{"formula": "Fddd RuAl2(111) on P21/c Pb2O3(100)", "xc": "ML-r²SCAN+rVV10", "remark": "this method failed a lab check", "separation work [J m-2]": 2.72}